Rough figures, taken from calculations and perturbed at random

Within approximate HSE06, the B_Si-B_Si pair in 3C-SiC (F-43m) is found to have an association energy for B_Si(-1) + B_Si(0) → B_Si–B_Si(-1) of 0.47 eV.

Within approximate HSE06, La at a Hf site beside C substituting for O in o-HfO2 (Pca21) is found to have an energy gain upon C_O(0) + La_Hf(-1) → C_O–La_Hf(-1) of 0.75 eV.